Within ML-r2SCAN meta-GGA, non-crystalline Zr0.51Ti0.41Bi0.08O1.96 (remark: a learned potential made the glass) is found to have a static k value of 26.4.
Within ML-r2SCAN meta-GGA, Ag1 O6 Sr2 Ta1 (P-1) is found to have an electron band mass of 1.28 m0.
Within ML-r²SCAN+rVV10, the SrGa2Te4(010)/Ti4O5(001) interface (remark: this method failed a lab check) is found to have a work of separation W_sep of 0.86 J m-2.
non-crystalline Ti0.84Si0.16O2 was studied in ML-r²SCAN+rVV10 (remark: a learned potential made the glass), where its modulus of elasticity in tension equals 108 GPa.
The (Cu_Ir + Ir_Cu) defect complex in Cu4 Ir5 Re1 Y2 (Fd-3m) (charge: 0) was studied in ML-r2SCAN meta-GGA, where its site-exchange energy for two neighboring atoms equals 0.12 eV.
Within ML-r2SCAN meta-GGA, Ge2 Li1 Ni2 Sr1 (P-3m1) is found to have a resistivity ρ at 300 K of 17.5 micro-ohm cm.
Cs6Te2S (I4/mmm) was studied in ML-r²SCAN+rVV10 (remark: without LO-TO splitting), where its highest phonon wavenumber at q = 0 (without LO–TO splitting) equals 157 cm^-1.
Within ML-r²SCAN+rVV10 with HSE06 band edges, the Ga(010)–1L-MoSi2N4 interface (remark: this method failed a lab check) is found to have an n-type barrier height of 0.79 eV.
a Pd2 Zn7(01-12) slab (P-3m1) was studied in ML-r2SCAN meta-GGA, where its work function φ equals 4.49 eV.
Within ML-r2SCAN meta-GGA, Mg12 P1 Tb4 (Im-3m) is found to have a resistivity ρ at 300 K of 46.2 micro-ohm cm.
Al9 Ge2 V3 (C2/c) was studied in ML-r²SCAN, quasi-harmonic to first order, where its direction-averaged linear expansion coefficient αL(300 K) computed with the r2SCAN functional equals 11.5 ×10⁻⁶ K⁻¹.
Within ML-r²SCAN+rVV10, the InGaP2(112) [zincblende (110)]/Ho2O2Se(01-11) interface (remark: this method failed a lab check) is found to have a work of separation W_sep of 0.66 J m-2.